Estimates for ideal, clean interfaces

Compound	Theory	Remark	Work of separation [J m⁻²]
LaGa2(0001)/TaSi2(0001) interface	ML-predicted r²SCAN+rVV10	-	2.86
Fd-3m MgCu2(100) on P2/c ScTaO4(010)	ML-predicted r²SCAN+rVV10	this method failed a lab check: work of separation	1.46
P63/mmc Nb2GaC(0001) on I4/mmm NbGa3(101)	ML-predicted r²SCAN+rVV10	-	4.08
β-Co(100)/Bi2Se3(0001) interface	ML-predicted r²SCAN+rVV10	this method failed a lab check: work of separation	1.82